a-Ni$_{59}$Fe$_{25}$Hf$_{16}$; ML-DFT-r2SCAN (remark: a learned potential made the glass; the modulus is about 15% above a fully relaxed glass's); Young's modulus 129 GPa
amorphous B63La24Si13 oxynitride with 44% N; ML-r2SCAN+rVV10 (remark: a learned potential made the glass); Young's modulus 78 GPa
non-crystalline Ta$_{0.84}$La$_{0.16}$O$_{1.146}$N$_{0.796}$; ML-r2SCAN+rVV10 (remark: a learned potential made the glass); Young's modulus 123 GPa
non-crystalline Y$_{0.6}$Ti$_{0.4}$O$_{1.154}$N$_{0.364}$; ML-r2SCAN+rVV10 (remark: a learned potential made the glass); Young's modulus 121 GPa
amorphous C22Si78 at 2.547 g/cm³; ML-r2SCAN+rVV10 (remark: a learned potential made the glass); Young's modulus 159 GPa
non-crystalline Ga$_{39}$Se$_{27}$S$_{34}$; ML-r2SCAN+rVV10 (remark: a learned potential made the glass); Young's modulus 39.6 GPa
non-crystalline Si$_{0.56}$Na$_{0.34}$B$_{0.1}$O$_{0.576}$N$_{0.576}$; ML-r2SCAN+rVV10 (remark: a learned potential made the glass); Young's modulus 90 GPa
non-crystalline Ge$_{13}$Sb$_{11}$Se$_{41}$S$_{35}$; ML-r2SCAN+rVV10 (remark: a learned potential made the glass); Young's modulus 14.3 GPa